Machine-learning estimates:

thorium nitride iodide [P4/nmm], Nb atom occupying a Th lattice site (Nb(Th)); ML-r2SCAN+rVV10 with HSE06 band edges (remark: further charges may be stable); (1+/0) defect level above the top of the valence band 1.75 eV
interface of germanium with InAlP (In content 6.25%), strained to In0.25Ga0.75As (110); ML-HSE06 + spin-orbit coupling (remark: this method failed a lab check); conduction-band edge of In0.0625Al0.9375P above that of Ge 0.06 eV
spinel CuZr2S4, (100) face; ML-DFT (r2SCAN); ΔE_NH2* (r2SCAN) -0.34 eV
gallium nitride/a-TaO1.52N0.65 interface; ML-r2SCAN with hybrid band edges (remark: a learned potential made the glass; this method failed a lab check); ΔEc (Ta1O1.52N0.65 minus GaN) 0.60 eV
Y2Fe2CuGe [P3m1]; ML-DFT (r2SCAN); estimated energy gap 0.00 eV
TlH5P2O8 [C2/c], vacancy-mediated H self-diffusion, ion charge: 2, path: the easiest; ML-HSE06 on a learned potential's paths; activation barrier for hopping 0.59 eV
CsCuHfTe3 [P21]; ML-r2SCAN+rVV10; effective hole mass 0.45 m₀
ordered PbHf0.125Ti0.875O4 [Fmm2]; ML-hybrid DFT (HSE06); ΔHf -1.95 eV atom⁻¹
La0.5Y0.5Al0.75Sc0.25O3/La0.5Y0.5ScO3 on KNbO3(001); an ML model of a dielectric-dependent hybrid + spin-orbit coupling (remark: this method failed a lab check); valence-band edge of La0.5Y0.5Al0.75Sc0.25O3 above that of La0.5Y0.5ScO3 -0.09 eV
Sc3Ir5 [Cmmm], (221) face; ML-DFT (r2SCAN); WF 4.34 eV
Li2CdSnS4 [Pmn21], N atom occupying a S lattice site (N(S)); ML-DD-RSH-CAM (remark: further charges may be stable); (0/1−) defect level above the top of the valence band 2.22 eV
Ca2AlTaO6 [C2/m], (110) surface, from the bulk band edges; ML-hybrid DFT (HSE06); valence band maximum below the vacuum level 5.78 eV
monolayer phosphorene on Y(0001); ML-r2SCAN+rVV10; unrelaxed work of adhesion 3.87 J m-2
a-In0.55Hf0.26Mg0.13Zn0.06O1.535; ML-r2SCAN+rVV10 (remark: a learned potential made the glass); energy of formation -2.46 eV atom⁻¹
ordered MgSn0.5Ge0.5P2 [I-4], vanadium atom occupying a Sn lattice site; ML-r2SCAN with HSE06 band edges (remark: further charges may be stable); (0/1−) defect level above the top of the valence band 1.08 eV
interface of AlGaSb (Al content 81.25%) with In0.1875Ga0.8125As0.1875Sb0.8125, strained to InAs0.9375Sb0.0625 (001); ML-HSE06 + spin-orbit coupling (remark: this method failed a lab check); valence-band edge of Al0.8125Ga0.1875Sb above that of In0.1875Ga0.8125As0.1875Sb0.8125 -0.30 eV